Approximate values from a learned model for materials that may not exist (not first-principles results)

formula & space group & method & remark & result \\
\hline
Zr10CoLa10Pb9Bi & Pmm2 & ML-r2SCAN & - & G 37 GPa \\
a-Y$_{0.42}$Si$_{0.29}$La$_{0.21}$Zr$_{0.08}$O$_{1.225}$N$_{0.306}$ & - & ML-r2SCAN & a learned potential made the glass & static dielectric constant 18 \\